Compound	Symmetry	Functional	Result
Co12Ga3Ge	R-3m	ML-r²SCAN, quasi-harmonic to first order	average linear CTE at 300 K (r2SCAN) 12.6 10⁻⁶/K
As2Ca4O	I4/mmm	ML-r²SCAN	average linear thermal expansivity at T = 300 K 15.6 10⁻⁶/K
BaGd7Mg15Sn10	Cmmm	ML-r²SCAN, quasi-harmonic to first order	average linear CTE at 300 K (r2SCAN) 15.2 10⁻⁶/K
Au4Mg2SbSn	P42/n	ML-r²SCAN, quasi-harmonic to first order	average linear CTE at 300 K (r2SCAN) 19.2 10⁻⁶/K
Al2La2Sn3	C2/m	ML-r²SCAN, quasi-harmonic to first order	average linear CTE at 300 K (r2SCAN) 12.6 10⁻⁶/K
GeNi9	Cmmm	ML-r²SCAN, quasi-harmonic to first order	average linear CTE at 300 K (r2SCAN) 11.9 10⁻⁶/K
BeHgTe2	P3	ML-r²SCAN+rVV10, quasi-harmonic to first order	average linear CTE at 300 K (r2SCAN) 9.1 10⁻⁶/K
Cr2MgNb4O10	Pnnm	ML-r²SCAN, quasi-harmonic to first order	average linear CTE at 300 K (r2SCAN) 5.4 10⁻⁶/K
CdMgSe2	Pna21	ML-r²SCAN+rVV10, quasi-harmonic to first order	average linear CTE at 300 K (r2SCAN) 4.6 10⁻⁶/K
Sc5Te8	R-3m	ML-r²SCAN+rVV10, quasi-harmonic to first order	average linear CTE at 300 K (r2SCAN) 12.1 10⁻⁶/K
GeMn	P213	ML-r²SCAN, quasi-harmonic to first order	average linear CTE at 300 K (r2SCAN) 27.0 10⁻⁶/K
Fe4O9W2	Cc	ML-r²SCAN+U	average linear thermal expansivity at T = 300 K 6.6 10⁻⁶/K
Na3C7H2	P321	ML-r²SCAN, quasi-harmonic to first order	average linear CTE at 300 K (r2SCAN) 20.7 10⁻⁶/K
As3Be11Ge2P13Sb6	C2	ML-r²SCAN	average linear thermal expansivity at T = 300 K 5.7 10⁻⁶/K
Ag4Cu	I4/mmm	ML-r²SCAN	average linear thermal expansivity at T = 300 K 20.1 10⁻⁶/K
C4Hf4Ta	P63	ML-r²SCAN, quasi-harmonic to first order	average linear CTE at 300 K (r2SCAN) 5.2 10⁻⁶/K